Compound, Symmetry, System, Theory, Remark, Result
interface between VNi2 and O-terminated diamond(111), -, -, ML-r2SCAN with HSE06 band edges, this method failed a lab check, n-SBH 3.3 eV
barium pernitride (BaN2), #15, "barium–nitrogen anti-site defect pair, charge: 0", ML-r2SCAN meta-GGA, -, close anti-site pair energy 7.1 eV